A fitted model's guesses for materials that may not exist (not first-principles results).

With ML-r2SCAN+rVV10 with HSE06 band edges, we obtain for Pnma NiSi(011) on P63cm GdInO3(10-10) (remark: this method failed a lab check; 4f levels left out) an n-type Schottky barrier of 0.20 eV. Calculations on rhombohedral BaTiO3 (11-20) covered by cubic NiSi2 (111) with ML-r2SCAN+rVV10 with HSE06 band edges (remark: this method failed a lab check) yield an n-type Schottky barrier of 0.12 eV. With ML-r2SCAN+rVV10 with HSE06 band edges, we obtain for Pa-3 PdSb2(100) on F-43m BAs(110) (remark: this method failed a lab check) an n-type Schottky barrier of 1.53 eV. With ML-r2SCAN+rVV10 with HSE06 band edges, we obtain for monoclinic As2Te3 (201) covered by hexagonal Hf3Al3C5 (0001) (remark: this method failed a lab check) an n-type Schottky barrier of 0.21 eV. With ML-r2SCAN+rVV10 with HSE06 band edges, we obtain for tetragonal CaGeN2 (110) covered by cubic TbHg (100) (remark: this method failed a lab check; 4f levels left out) an n-type Schottky barrier of 1.60 eV. Calculations on Cmcm FeAl6(001) on I-4 ZnIn2Se4(100) with ML-r2SCAN+rVV10 with HSE06 band edges (remark: this method failed a lab check) yield an n-type Schottky barrier of 0.42 eV. With ML-r2SCAN+rVV10 with HSE06 band edges, we obtain for tetragonal Cu2ZnGeSe4 (001) covered by tetragonal Pa (101) (remark: this method failed a lab check) an n-type Schottky barrier of 0.38 eV. With ML-r2SCAN+rVV10 with HSE06 band edges, we obtain for rhombohedral B6As (10-11) covered by tetragonal Pt2Si (101) (remark: this method failed a lab check) an n-type Schottky barrier of 1.83 eV. With ML-r2SCAN+rVV10 with HSE06 band edges, we obtain for monoclinic Y2Si2O7 (110) covered by orthorhombic CoGe2 (201) (remark: this method failed a lab check) an n-type Schottky barrier of 2.56 eV. Calculations on hexagonal SrCuAs (11-20) covered by cubic Au (110), lattice match 3 with ML-r2SCAN+rVV10 with HSE06 band edges (remark: this method failed a lab check) yield an n-type Schottky barrier of 0.55 eV. With ML-r2SCAN+rVV10 with HSE06 band edges, we obtain for rhombohedral Ba3P2O8 (0001) covered by cubic Rh (100) (remark: this method failed a lab check) an n-type Schottky barrier of 4.00 eV. Calculations on P63/mmc Re(0001) on Cmc21 ZrGeTe4(010) with ML-r2SCAN+rVV10 with HSE06 band edges (remark: this method failed a lab check) yield an n-type Schottky barrier of 0.29 eV. Calculations on cubic BaZrO3 (100) covered by orthorhombic ZrGe2 (010) with ML-r2SCAN+rVV10 with HSE06 band edges (remark: this method failed a lab check) yield an n-type Schottky barrier of 0.83 eV. Calculations on hexagonal ZnO (11-20) covered by cubic Pt (111) with ML-r2SCAN+rVV10 with HSE06 band edges (remark: this method failed a lab check) yield an n-type Schottky barrier of 0.59 eV. With ML-r2SCAN+rVV10 with HSE06 band edges, we obtain for monoclinic Nb2O5 (100) covered by cubic CuS2 (100) (remark: this method failed a lab check) an n-type Schottky barrier of 1.00 eV. Calculations on orthorhombic Sr3SiO (100) covered by orthorhombic HfTe5 (010) with ML-r2SCAN+rVV10 with HSE06 band edges (remark: this method failed a lab check) yield an n-type Schottky barrier of 0.76 eV. Calculations on Fm-3m Cu(110) on Pa-3 FeS2(100) with ML-r2SCAN+rVV10 with HSE06 band edges (remark: this method failed a lab check) yield an n-type Schottky barrier of 0.44 eV. Calculations on cubic Ba2MgWO6 (100) covered by hexagonal Ti (10-10) with ML-r2SCAN+rVV10 with HSE06 band edges (remark: this method failed a lab check) yield an n-type Schottky barrier of 0.47 eV. With ML-r2SCAN+rVV10 with HSE06 band edges, we obtain for tetragonal NaMgAs (001) covered by orthorhombic ZrSi (010) (remark: this method failed a lab check) an n-type Schottky barrier of 0.96 eV. With ML-r2SCAN+rVV10 with HSE06 band edges, we obtain for Fm-3m ScSb(100) on Pna21 CdP2(100) (remark: this method failed a lab check) an n-type Schottky barrier of 1.24 eV. With ML-r2SCAN+rVV10 with HSE06 band edges, we obtain for rhombohedral CaCN2 (01-12) covered by cubic YAg (100) (remark: this method failed a lab check) an n-type Schottky barrier of 1.19 eV. With ML-r2SCAN+rVV10 with HSE06 band edges, we obtain for R-3m Y2C(10-14) on F-43m BP(110) (remark: this method failed a lab check) an n-type Schottky barrier of 1.13 eV. Calculations on cubic MgO (100) covered by cubic Ba3SnO (110) with ML-r2SCAN+rVV10 with HSE06 band edges (remark: this method failed a lab check) yield an n-type Schottky barrier of 1.98 eV. Calculations on Fm-3m Au(100) on Pnma GeS(001) with ML-r2SCAN+rVV10 with HSE06 band edges (remark: this method failed a lab check) yield an n-type Schottky barrier of 1.12 eV.